At the ML-r2SCAN level, the (010) surface of Sn3Eu6Sr9Ge2 (#65) shows a surface energy of 0.48 J/m².

According to ML-r2SCAN, the (010) surface of NiSO4·H2O (#15) has a surface energy of 0.56 J/m².

According to ML-r2SCAN, the (110) surface of Cs3TlAg4Ge4Te12 (P4cc) has a surface energy of 0.18 J/m².

At the ML-r2SCAN+rVV10 level, the (10-2) surface of Cd5Al8Mn2Y3As3Se19 (#14) shows a surface energy of 0.64 J/m².